# ML estimates for known or invented materials

We ran ML-r2SCAN on Ba5AmNbIrO12 in P-1 and found that its hole effective mass mh* is 7.2 m0.